Properties predicted by machine learning.

tetragonal PtS(112)/hexagonal MoSe₂(0001) interface, lattice match 2 by ML-r2SCAN+rVV10 (remark: this method failed a lab check) -> interface separation energy 0.50 J/m^2
a-Ge₄S₃Zr₉₃ by ML-r2SCAN with HSE06's shift (remark: a learned potential made the glass; this method failed a lab check) -> estimated E_Tauc 2.61 eV
a-N₀.₄₃C₀.₃₂Si₀.₂₅ (mass density 2.348 g cm⁻³) by ML-r2SCAN+rVV10 (remark: a learned potential made the glass) -> E_form -0.37 eV per atom
Sr2TaN3 in Cmc21 by ML-DFT (r2SCAN) -> static relative permittivity 10.9
Y2ScN3 in P-3m1, interstitial H by an ML model of the study of a defect (r2SCAN, against HSE06's band edges) (remark: further charges may be stable) -> defect formation energy E_f (EF at midgap, most favorable chemical potentials) 0.45 eV
HfSiS/monolayer antimonene junction by ML-r2SCAN+rVV10 -> unrelaxed work of adhesion 0.28 J/m^2
K2Li2Zn2As3PO14 in C2221 by ML-DFT (r2SCAN) -> hole effective mass mh* 8.5 m_e
F₅MoNa₂ in Pnma, no. 62 by ML-r2SCAN+U -> shear modulus of elasticity 21.1 GPa
Ge₅SnY₈ in I4̄, no. 82 by ML-DFT (r2SCAN) -> estimated band-gap energy 0.00 eV
F in Ni at 550 K by ML-DFT (r2SCAN) -> Gibbs energy of GB segregation -1.46 eV
Fe(110)/Nb₂C(011̄1) by ML-r2SCAN+rVV10 (remark: this method failed a lab check) -> work of interfacial separation per unit area 4.09 J/m^2
(311̄) AsCd₇GdSe₈Te₇Zn₈ surface in Cm, no. 8 by ML-r2SCAN+rVV10 -> E_surf 0.48 J/m^2
a-Si₀.₄₇Sc₀.₄₂Al₀.₁₁OxNy (N/(N+O) = 0.4) by ML-hybrid DFT (HSE06) (remark: a learned potential made the glass) -> estimated bandgap with tail states 4.08 eV
Co in Fm3̄m, no. 225, isolated Zn solute atom by ML-DFT (r2SCAN) -> solution energy relative to the elemental solute 0.06 eV
a-Al₀.₉₄Ge₀.₀₆OxNy (N/(N+O) = 0.78) by ML-DFT (r2SCAN) (remark: a learned potential made the glass) -> εs 10.2
Ga₂NaPt₂V₃ in P3m1, no. 156 by ML-DFT (r2SCAN) -> incompressibility 82 GPa
interface between a-N₀.₇Ge₀.₃O₁.₆₅ and Si by ML-r2SCAN with hybrid band edges (remark: a learned potential made the glass; this method failed a lab check) -> conduction-band offset ΔEc (N₀.₇Ge₀.₃O₁.₆₅ minus Si) 1.66 eV
Al₃C₄Sr₂ in P6₃/mmc, no. 194 by ML-DFT (r2SCAN) -> shear modulus of elasticity 81 GPa
monoclinic TaTe₂(201̄)/trigonal SnSe₂(0001) contact by ML-r2SCAN+rVV10 with HSE06 band edges (remark: this method failed a lab check) -> n-type barrier height 0.18 eV
Co₃FeNi₃ in P6₃/m, no. 176 by ML-DFT (r2SCAN) -> plasma frequency 5.60 eV
(100) Hf₅Ni₄V surface in P4/m, no. 83 by ML-DFT (r2SCAN) -> workfunction 3.84 eV
BaFe₂OS₂ in Pmmn, no. 59 by ML-r2SCAN and HSE06 -> static relative permittivity 12.8
Hf₃Mg₂Ta in Fmm2, no. 42 by ML-DFT (r2SCAN) -> estimated band-gap energy 0.00 eV
HfO₂S₂Ti in P2₁, no. 4, neutral vacant Hf site (Va_Hf), Hf-rich by ML-DFT (r2SCAN) -> formation energy 10.59 eV